C$_4$H$_{12}$BrN (P4/nmm)
functional: ML-r²SCAN+rVV10
average volume per atom: 9.04 Å^3/atom

Er$_3$Mo$_3$ICl$_2$O$_{12}$ (Fmm2)
functional: ML-r²SCAN+U+rVV10
average volume per atom: 16.2 Å^3/atom

AgAl$_2$SbSe$_2$ (Cm)
functional: ML-r²SCAN+rVV10
average volume per atom: 26.0 Å^3/atom

K5Li2NdF10 (Pnma)
functional: ML-r²SCAN
average volume per atom: 15.2 Å^3/atom

AlRuLiSn (F$\bar{4}$3m)
functional: ML-r²SCAN
average volume per atom: 15.1 Å^3/atom

Ho3Ag2Sn4 (C2/m)
functional: ML-r²SCAN
average volume per atom: 24.4 Å^3/atom

La$_4$CuFe$_2$P$_8$ (I$\bar{4}$2m)
functional: ML-r²SCAN+rVV10
average volume per atom: 19.4 Å^3/atom

α-ZnMoO$_4$
functional: ML-r²SCAN
average volume per atom: 14.0 Å^3/atom